Machine-learning estimates, not calculations

At the surrogate r2SCAN+rVV10 level, a cubic CoSi(100)/orthorhombic YF3(010) stack (remark: this method failed a lab check: work of separation) shows an ideal work of separation of 0.4 J m-2.

At the surrogate r2SCAN+rVV10 level, a Heusler Co2MnGe(110)/fluorite-type PtIn2(111) stack shows an ideal work of separation of 2.2 J m-2.

At the surrogate r2SCAN+rVV10 level, Pm-3m SmRh(110) on Pnnm Ti2Se(100) shows an ideal work of separation of 2.9 J m-2.

According to surrogate r2SCAN+rVV10, a fcc Pt(111)/C40 NbGe2(10-10) stack has an ideal work of separation of 3.9 J m-2.

At the surrogate r2SCAN+rVV10 level, P213 FeSi(100) on Pm-3m Na3OCl(100) shows an ideal work of separation of 1.9 J m-2.

At the surrogate r2SCAN+rVV10 level, a tetragonal Cr5B3(112)/tetragonal FeNi(001) stack shows an ideal work of separation of 5.3 J m-2.

At the surrogate r2SCAN+rVV10 level, a cubic Ir(111)/TaN(11-20) [P-6m2] stack shows an ideal work of separation of 4.3 J m-2.

According to surrogate r2SCAN+rVV10, P6/mmm YSi2(11-20) on P-3m1 La2O2S(0001) (remark: this method failed a lab check: work of separation) has an ideal work of separation of 1.4 J m-2.

At the surrogate r2SCAN+rVV10 level, a L12 NbIr3(100)/hexagonal MoN(10-10) stack shows an ideal work of separation of 5.2 J m-2.

At the surrogate r2SCAN+rVV10 level, Fm-3m CaTe(100) on P-3m1 HfS2(0001) shows an ideal work of separation of 0.3 J m-2.

According to surrogate r2SCAN+rVV10, a monoclinic Nb2Se(001)/fcc Ni(111) stack has an ideal work of separation of 2.5 J m-2.

According to surrogate r2SCAN+rVV10, Pm-3m LaZn(100) on P4/nmm SrHBr(001) (remark: this method failed a lab check: work of separation) has an ideal work of separation of 0.4 J m-2.

According to surrogate r2SCAN+rVV10, I41md TaAs(001) on P4/mbm Nb3B2(110) has an ideal work of separation of 5.5 J m-2.

At the surrogate r2SCAN+rVV10 level, a cubic CoSi2(110)/tetragonal BaMoO4(101) stack (remark: this method failed a lab check: work of separation) shows an ideal work of separation of 0.6 J m-2.

According to surrogate r2SCAN+rVV10, Pmmn TaNi3(001) on P63mc AlN(10-10) (remark: this method failed a lab check: work of separation) has an ideal work of separation of 2.7 J m-2.

According to surrogate r2SCAN+rVV10, a Co(0001) coating on B-ended Mo2B(001) (remark: this method has passed no lab check, and failed one on pairs that react) has an ideal work of separation of 4.5 J m-2.

At the surrogate r2SCAN+rVV10 level, an orthorhombic RuP2(001)/triclinic In4Sn3O12(001) stack shows an ideal work of separation of 1.9 J m-2.

According to surrogate r2SCAN+rVV10, a cubic TaN(100)/cubic C(111) stack (remark: this method failed a lab check: work of separation) has an ideal work of separation of 5.2 J m-2.

According to surrogate r2SCAN+rVV10, I4/mmm In(001) on P6/mmm YCo5(10-10) has an ideal work of separation of 3.1 J m-2.

At the surrogate r2SCAN+rVV10 level, a tetragonal FeNi(001)/cubic InP(110) stack (remark: this method failed a lab check: work of separation) shows an ideal work of separation of 2.4 J m-2.

According to surrogate r2SCAN+rVV10, I4/mcm Hf2Ge(211) on Fd-3m PrMg2(111) has an ideal work of separation of 2.3 J m-2.

According to surrogate r2SCAN+rVV10, a fcc Pb(100)/hexagonal GaS(0001) stack (remark: this method failed a lab check: work of separation) has an ideal work of separation of 0.3 J m-2.

At the surrogate r2SCAN+rVV10 level, an In(101) coating on N-ended Ta2N(0001) (remark: this method has passed no lab check, and failed one on pairs that react) shows an ideal work of separation of 1.1 J m-2.

At the surrogate r2SCAN+rVV10 level, Fm-3m LaTe(100) on P4/mmm NbRu(111) shows an ideal work of separation of 2.3 J m-2.